Machine-learning estimates, not calculations

We ran ML-predicted HSE06 on Mg substituting for Hf next to the Mn_i defect in HfO2 (space group Pca21) and found that its pair binding energy at total charge -4 is -0.28 eV.